amorphous SiO$_{2}$/HfO$_{2}$ with a mixed-oxide dipole layer (50% Ag, 50% Po, 10.9×10¹⁴ cations/cm²) by ML-DFT (r2SCAN) (remark: a learned potential made the glass; this method failed a lab check; the HfO2 is largely crystalline) -> V$_{t}$ shift -0.91 V
TlRa2LaCu2O7 (space group Pmm2) by ML-DFT (r2SCAN) -> bulk modulus B 102 GPa
In$_{0.25}$Ga$_{0.75}$As$_{0.3125}$Sb$_{0.6875}$/GaAs$_{1-x}$P$_{x}$ (x = 0.4375) interface (substrate: InP(001)) by ML-HSE06 + spin-orbit coupling (remark: this method failed a lab check) -> VBM of In$_{0.25}$Ga$_{0.75}$As$_{0.3125}$Sb$_{0.6875}$ relative to GaAs$_{0.5625}$P$_{0.4375}$ 0.6 eV
amorphous TiO$_{2}$-BaO (molar ratio 75:25) by ML-r²SCAN+rVV10 (remark: a learned potential made the glass) -> density 4.4 g/cm^3
amorphous Si$_{0.79}$Al$_{0.12}$La$_{0.09}$O$_{1.33}$N$_{0.38}$ by an ML model of a learned potential -> density 2.9 g/cm^3
YKTe$_{2}$ (space group P$\bar{4}$2$_{1}$m) by ML-r²SCANh -> ε(0) 12
amorphous MgO-Al$_{2}$O$_{3}$-Y$_{2}$O$_{3}$ (molar ratio 75:23.8:1.2) by ML-DFT (r2SCAN) (remark: a learned potential made the glass) -> formation energy E$_{f}$ -2.9 eV atom⁻¹
TiB$_{2}$/CdS(0001) by ML-r²SCAN with HSE06 band edges (remark: this method failed a lab check) -> barrier height Φ$_{Bn}$ -0.1 eV
SrSc4Zn5 (space group P4/mmm) by ML-DFT (r2SCAN) -> ΔE$_{f}$ -0.3 eV atom⁻¹
YSn$_{3}$/GaAs(110) by ML-DFT (r2SCAN) -> interface energy 0.2 J m⁻²
Zr$_{6}$Zn$_{3}$Fe$_{16}$Cu$_{4}$B$_{2}$ (space group R3m), (10$\bar{1}$7) face by ML-DFT (r2SCAN) -> surface energy γ 2.2 J m⁻²
amorphous Cu$_{73}$Si$_{18}$Nb$_{9}$ by ML-DFT (r2SCAN) (remark: a learned potential made the glass; the modulus is about 15% above a fully relaxed glass's) -> modulus of elasticity 110 GPa